compound	space group	case	theory	remark	IP [eV]
orthorhombic Hg2BiPO4(110)	Pbam, orthorhombic	-	ML-r²SCAN	-	5.8
hexagonal MgTe(21-30)	P63mc, hexagonal	-	ML-r²SCAN	-	6.1
Pr2NiO4	I4/mmm	(103) surface	ML-r²SCAN+U+rVV10	4f levels left out	5.3
hexagonal ordered AlAs0.25P0.75(10-10)	P63mc, hexagonal	-	ML-r²SCAN+rVV10	-	5.9